Rough figures, taken from calculations and perturbed at random

approximate HSE06 gives a vacancy left by a missing Si atom directly beside one P atom in place of a host C atom in 4H-SiC (remark: P_C–v_Si can rearrange into a lower defect; v_Si(-4) may not be converged; v_Si can rearrange into a lower defect) a binding energy (positive if they attract) (P_C(+1) + v_Si(-4) → P_C–v_Si(-3)) of 4.09 eV.